A fitted model's guesses for materials that may not exist (not simulated directly):

ML-r2SCAN with HSE06's shift run on amorphous Si52Zr28Ca20 oxynitride with 44% N (remark: a learned potential made the glass; this method failed a lab check) finished: index of refraction at 633 nm = 2.018
ML-r2SCAN with HSE06's shift run on a-Si0.91Al0.09O0.92N0.69 (remark: a learned potential made the glass; this method failed a lab check) finished: index of refraction at 633 nm = 1.736
ML-r2SCAN with HSE06's shift run on amorphous B69N31 at 2.973 g/cm³ (remark: a learned potential made the glass; this method failed a lab check) finished: index of refraction at 633 nm = 3.00
ML-r2SCAN with HSE06's shift run on amorphous La2O3/Ta2O5-doped ZrO2 (3.8 mol% La2O3 and 3.8 mol% Ta2O5) (remark: a learned potential made the glass; this method failed a lab check) finished: index of refraction at 633 nm = 2.185
ML-r2SCAN with HSE06's shift run on a-Ta2O5-In2O3-Ga2O3 (molar ratio 64:19:17) (remark: a learned potential made the glass; this method failed a lab check) finished: index of refraction at 633 nm = 2.045
ML-r2SCAN with HSE06's shift run on a-Al2O3-TiO2-ZrO2 (molar ratio 37:35.6:27.4) (remark: a learned potential made the glass; this method failed a lab check) finished: index of refraction at 633 nm = 2.000
ML-r2SCAN with HSE06's shift run on a-TiO2-HfO2-ZrO2-SiO2 (31 mol% HfO2, 14 mol% ZrO2 and 8 mol% SiO2, balance TiO2) (remark: a learned potential made the glass; this method failed a lab check) finished: index of refraction at 633 nm = 2.197
ML-r2SCAN with HSE06's shift run on amorphous Zr72Sc28 oxynitride with 50% N (remark: a learned potential made the glass; this method failed a lab check) finished: index of refraction at 633 nm = 2.577
ML-r2SCAN with HSE06's shift run on amorphous PbO-doped TiO2 (16 mol% PbO) (remark: a learned potential made the glass; this method failed a lab check) finished: index of refraction at 633 nm = 2.424
ML-r2SCAN with HSE06's shift run on a-La2O3-MgO-Ga2O3 (molar ratio 32.6:48.5:18.9) (remark: a learned potential made the glass; this method failed a lab check) finished: index of refraction at 633 nm = 1.944
ML-r2SCAN with HSE06's shift run on a-Ga2O3-HfO2-In2O3 (molar ratio 34.8:51.9:13.3) (remark: a learned potential made the glass; this method failed a lab check) finished: index of refraction at 633 nm = 1.988
ML-r2SCAN with HSE06's shift run on amorphous Cu62Ti30Ta8 oxide (remark: a learned potential made the glass; this method failed a lab check) finished: index of refraction at 633 nm = 2.216